ML estimates (not calculations)

[ML-HSE06] Y4Zr4BiSb3 (R-3m): estimated band gap E_g = 0.0 eV
[ML-GW (G₀W₀@r²SCAN)] K6Rb2HfSnO8 (P21): estimated band gap E_g = 5.1 eV
[ML-HSE06 with spin-orbit coupling] Ba2AlSn2Bi4 (Pmn21): estimated band gap E_g = 0.0 eV
[ML-DD-r²SCANH with spin-orbit coupling] CaMg5P4 (P-3m1): estimated band gap E_g = 2.2 eV
[ML-HSE06] C6H8BrNO (P21/c): estimated band gap E_g = 4.3 eV
[ML-GW (G₀W₀@r²SCAN)] Si3Ge3N8 (I-43d): estimated band gap E_g = 5.4 eV
[ML-G₀W₀@HSE06 with spin-orbit coupling] C3H6N8Na2O4 (P-1): estimated band gap E_g = 6.5 eV
[ML-HSE06] CaMgAl2Si2N6 (P21): estimated band gap E_g = 5.2 eV
[ML-HSEsol] Ca2F5 (C2/m): estimated band gap E_g = 4.6 eV
[ML-HSE06] Zn2SiTe4 (P-42m): estimated band gap E_g = 1.2 eV
[ML-HSE06] Nb4C2BiS (P-6m2): estimated band gap E_g = 0.0 eV
[ML-HSE06] Ag2KAsF6 (Fm-3m): estimated band gap E_g = 3.9 eV
[ML-HSE06] Sn2Bi3 (P-3m1): estimated band gap E_g = 0.0 eV
[ML-DD-r²SCANH with spin-orbit coupling] LiMg2GaTe4 (Pc): estimated band gap E_g = 3.0 eV
[ML-HSE06] Bi2OI4 (I4/m): estimated band gap E_g = 2.4 eV
[ML-HSE06] KSc3O5 (R32): estimated band gap E_g = 5.4 eV